Compound & Symmetry & System & Functional & Result \\
\hline
Mo & Im-3m & dilute Se solute & ML-r2SCAN & E$_{sol}$ relative to the pure solute element 1.50 eV \\
HfZr$_3$C$_3$ & Pm$\bar{3}$m & - & ML-r²SCAN+rVV10 & predicted bandgap energy 0.00 eV \\